Estimates, from a fitted model

ML-estimated thermal conductivity [W/(cm K)]:
AlGeTe3, 0.011
Ta0.782Be0.138As, 0.066
Mn0.77Ba0.23F2, 0.019
Cd9Ge3As10, 0.017
ordered InSb0.8P0.2, 0.042
La1.82Yb0.18Si2O7, 0.026
Ca9ScMn6AlO24, 0.026
RbLa9In4Te2S18, 0.009
NaAgSe, 0.0078
DyC4Cl7, 0.012
Cs0.5Rb0.5Cl, 0.009
GdYbBi, 0.015
KY0.8Sc0.2F4, 0.025
Na3VTe4, 0.0071
cubic Cd0.02Zn0.98Te (F-43m), 0.08
monoclinic SbAsPbO5 (C2/m), 0.016